Predictions of a model fitted to DFT.

Q: What does ML-DFT (LDA) give for the (131) surface of hafnium aluminum silicide (Hf3AlSi2) in #63?
A: The electron work function is 4.35 eV.

Q: What does ML-r²SCAN with HSE06 band edges give for the point defect F_O in MgTi2O2(PO4)2 in #14 (remark: further charges may be stable)?
A: The (0/+) level relative to the valence band maximum is 3.72 eV.